Estimates, from a fitted model

compound | ML-estimated energy gap [eV]
As2BaMg2 (space group P-3m1): 1.55
Na2EuZnGeO5: 2.78
Na0.9Cu0.1Fe2Se3: 0.62
Co5S4Cl2O12: 3.50
H4Pb3N4Br4O4: 3.32
CsLuCdS3: 3.22
Rb2DyCu3Te4: 1.24
Al0.53Tl0.47N: 1.97
Cs3Bi0.65Sb1.35Br9: 2.40
Nd0.83Sc3.17Se6: 1.10
neodymium orthoantimonate (NdSbO4): 3.99
Ba3In2P3.92As0.08O16 (space group P2_1/c): 3.89
As3SbZn2: 0.75
Cr0.99Co0.01Br3 (space group R-3): 1.50
LiScCo3Te4O14: 3.10
Ag4GeS4: 1.95